Estimated by a model fitted to DFT

Task: estimate the ML-estimated r2SCAN+rVV10 result for P63cm GdInO3(10-10) on P63cm YInO3(10-10).
Answer: work of interfacial separation 3.11 J/m2

Task: estimate the ML-estimated r2SCAN+rVV10 result for monoclinic Ag$_{2}$SiS$_{3}$(001) covered by inverse perovskite Ti$_{3}$InN(100) (remark: this method failed a lab check: work of separation).
Answer: work of interfacial separation 1.83 J/m2

Q: What does ML-estimated r2SCAN+rVV10 give for CuAu(101) on C-ended WC(0001) (tungsten carbide structure) (remark: this method has passed no lab check, and failed one on pairs that react)?
A: The work of separation (WoS) is 3.27 J/m2.

Task: estimate the ML-estimated r2SCAN+rVV10 result for tetragonal ThOS(001) covered by cubic ScAs(100) (remark: this method failed a lab check: work of separation).
Answer: work of interfacial separation 1.43 J/m2

Task: estimate the ML-estimated r2SCAN+rVV10 result for grossite CaAl$_{4}$O$_{7}$(110) covered by orthorhombic YGe$_{3}$(001) (remark: this method failed a lab check: work of separation).
Answer: work of interfacial separation 1.7 J/m2

Q: What does ML-estimated r2SCAN+rVV10 give for tetragonal TlSe(100) covered by tetragonal Ir$_{3}$Si(110) (remark: this method failed a lab check: work of separation)?
A: The work of interfacial separation is 2.55 J/m2.

Task: estimate the ML-estimated r2SCAN+rVV10 result for I4/mcm Cr5B3(101) on Fm-3m Cu(100).
Answer: work of interfacial separation 3.97 J/m2

Q: What does ML-estimated r2SCAN+rVV10 give for P42/mnm SnO2(100) on P4/nmm BiOCl(001)?
A: The work of interfacial separation is 0.23 J/m2.

Q: What does ML-estimated r2SCAN+rVV10 give for tetragonal CsAgO(110) covered by hexagonal Mg(0001) (remark: this method failed a lab check: work of separation)?
A: The work of interfacial separation is 0.58 J/m2.

Task: estimate the ML-estimated r2SCAN+rVV10 result for orthorhombic Ca$_{2}$Ge(100) covered by tetragonal Ba$_{2}$TiSi$_{2}$O$_{8}$(100).
Answer: work of interfacial separation 1.01 J/m2

Q: What does ML-estimated r2SCAN+rVV10 give for rhombohedral Ca$_{2}$PI(0001) covered by rutile-type RuO$_{2}$(101) (remark: this method failed a lab check: work of separation)?
A: The work of interfacial separation is 0.38 J/m2.

Q: What does ML-estimated r2SCAN+rVV10 give for Pm-3m YbHg(110) on Pm-3m NbIr3(100)?
A: The work of interfacial separation is 3.34 J/m2.

Q: What does ML-estimated r2SCAN+rVV10 give for tetragonal NbP(101) covered by NaCl-type InTe(111)?
A: The work of interfacial separation is 1.44 J/m2.

Q: What does ML-estimated r2SCAN+rVV10 give for orthorhombic Ag$_{3}$Sn(100) covered by TaN(10$\bar{1}$0) [P$\bar{6}$m2]?
A: The work of interfacial separation is 0.98 J/m2.

Q: What does ML-estimated r2SCAN+rVV10 give for face-centered cubic Au(111) covered by L12 ThRh$_{3}$(100)?
A: The work of interfacial separation is 3.16 J/m2.

Task: estimate the ML-estimated r2SCAN+rVV10 result for trigonal Ti$_{3}$O(0001) covered by B2 HoHg(100).
Answer: work of interfacial separation 3.29 J/m2